Approximate values from a learned model for possibly hypothetical materials:

InSi₂₄Sb₈ (No. 164), (0001) facet by ML-r2SCAN meta-GGA → workfunction 4.43 eV
AlAs₀.₃₁₂₅Sb₀.₆₈₇₅/Hg₀.₃₁₂₅Mg₀.₆₈₇₅Se₀.₁₈₇₅Te₀.₈₁₂₅, (001) orientation, at the in-plane lattice constant of CdS₀.₅Te₀.₅ by ML-HSE06 + SOC (remark: this method failed a lab check) → VBO (AlAs₀.₃₁₂₅Sb₀.₆₈₇₅ relative to Hg₀.₃₁₂₅Mg₀.₆₈₇₅Se₀.₁₈₇₅Te₀.₈₁₂₅) 0.58 eV
Sc₃Mg₅ (No. 12) by ML-r2SCAN meta-GGA → intraband plasma frequency 3.04 eV
orthorhombic SrSi₆N₈ (010)/tetragonal AgAuF₄ (100) interface by ML-r2SCAN+rVV10 with HSE06 band edges → VBO (SrSi₆N₈ relative to AgAuF₄) 0.38 eV
amorphous germanium-arsenic-tellurium (47 at.% Ge, 13 at.% As and 40 at.% Te) by an ML model of a learned potential → ρ 5.27 g/cm³
film of hexagonal Zr₅Al₃C (10-10) on cubic Ge (100), lattice match 2 by ML-r2SCAN+rVV10 (remark: this method failed a lab check) → separation work 2.47 J/m2
Tb₅GeSe₄ (No. 87) by ML-r2SCAN meta-GGA → formation enthalpy -1.94 eV/atom
crystalline TaTiC2 on amorphous Al2O3 with 4.5 O/nm² between them by ML-r2SCAN meta-GGA (remark: a learned potential made the glass; this method failed a lab check) → eWF 3.90 eV
Nb3B7P14 (R3c) by ML-r2SCAN meta-GGA → modulus of rigidity 120 GPa
BeGa₂GeN₄ (No. 31) by ML-r2SCAN meta-GGA → optical dielectric constant 5.13
In (I4/mmm), dilute Ta solute by ML-r2SCAN meta-GGA → dissolution energy from the elemental solute 1.89 eV
Mo (110)/baryte-type BaSO₄ (100) interface by ML-r2SCAN+rVV10 with HSE06 band edges → Schottky barrier Φn 2.90 eV